Ho₃O₂ (space group P-3m1) by ML-r²SCAN → electron-phonon resistivity at 300 K 64 uOhm cm
LaZn5 (space group P6/mmm) by ML-r²SCAN → electron-phonon resistivity at 300 K 28.3 uOhm cm
PuCo2Ga2 (space group P4/nmm) by ML-r²SCAN → electron-phonon resistivity at 300 K 78 uOhm cm
Sr₈Ca₈Mg₄Ga₇Sn₃₅ (space group P4/nmm) by ML-PBEsol with spin–orbit coupling → electron-phonon resistivity at 300 K 65 uOhm cm
BaYMg2 (space group P4/mmm) by ML-r²SCAN → electron-phonon resistivity at 300 K 40.5 uOhm cm
Lu₄Se₃ (space group R-3m) by ML-r²SCAN → electron-phonon resistivity at 300 K 84 uOhm cm
WPd₃ (space group Pmmm) by ML-r²SCAN → electron-phonon resistivity at 300 K 14.0 uOhm cm
HfCuZr (space group P-62m) by ML-r²SCAN → electron-phonon resistivity at 300 K 97 uOhm cm
UCu2As2 (space group P-3m1) by ML-r²SCAN → electron-phonon resistivity at 300 K 54 uOhm cm
YSnSe (space group P4/nmm) by ML-r²SCAN → electron-phonon resistivity at 300 K 28.9 uOhm cm
Y₂GaGe (space group Amm2) by ML-r²SCAN → electron-phonon resistivity at 300 K 38.2 uOhm cm
Zr₃TaNi₃S₈ (space group P-43m) by ML-PBEsol → electron-phonon resistivity at 300 K 147 uOhm cm
ErCo6Ga4 (space group P-1) by ML-r²SCAN → electron-phonon resistivity at 300 K 49 uOhm cm
Cs₂La₅NiS₅ (space group C2) by ML-PBEsol with spin–orbit coupling → electron-phonon resistivity at 300 K 129 uOhm cm
CrGe2 (space group Cmcm) by ML-r²SCAN → electron-phonon resistivity at 300 K 60 uOhm cm
Ti₃VC₃N (space group I4₁32) by ML-r²SCAN → electron-phonon resistivity at 300 K 36.7 uOhm cm